Formula  Space group  System  Method  E_vac − E_VBM [eV]
orthorhombic GaF3 (gallium fluoride)  Cmcm, No. 63  (110) surface plane, from the bulk band edges  ML-HSE06 hybrid DFT  12.06
monoclinic YO(OAg)  P21/m, No. 11  (100) surface plane, from the bulk band edges  ML-r2SCAN meta-GGA  4.98
(10-14) rhombohedral BaZn(TiO3)2 surface  R-3, No. 148  from the bulk band edges  ML-HSE06 hybrid DFT  7.25
(101) monoclinic Sr2IO5 surface  C2, No. 5  from the bulk band edges  ML-r2SCAN meta-GGA  4.57
RbMnO4  Pnma  (210) surface, from the bulk band edges  ML-HSE06 hybrid DFT  8.91
(11-20) hexagonal La3HgCoSe7 surface  P63, No. 173  from the bulk band edges  ML-HSE06 hybrid DFT  4.78
(001) monoclinic Ba2SrSnSe4 surface  P2/m, No. 10  from the bulk band edges  ML-HSE06 hybrid DFT  3.31
FeSeO3  P-1  (100) surface, from the bulk band edges  ML-HSE06 hybrid DFT  6.17
(110) monoclinic Cs2Be2S3 surface  C2/c, No. 15  from the bulk band edges  ML-r2SCAN meta-GGA  4.01
(301) tetragonal Sr3RuO5 surface  I4/mcm, No. 140  from the bulk band edges  ML-HSE06 hybrid DFT  3.38
SrMgSi  Pnma  (112) surface, from the bulk band edges  ML-r2SCAN meta-GGA  3.14
CrO3  Amm2  (011) surface, from the bulk band edges  ML-r2SCAN meta-GGA  8.81
(11-1) monoclinic CsBiSb surface  C2/m, No. 12  from the bulk band edges  ML-HSE06 hybrid DFT  3.19
BaNb2O(P4O13)(P2O7)  C2/m  (110) surface, from the bulk band edges  ML-HSE06 hybrid DFT  10.21
(12-32) rhombohedral CsNa2P11 surface  R32, No. 155  from the bulk band edges  ML-HSE06 hybrid DFT  4.84
tetragonal ZnSiP2 (zinc silicon phosphide)  I-42d, No. 122  (101) surface plane, from the bulk band edges  ML-HSE06 hybrid DFT  5.39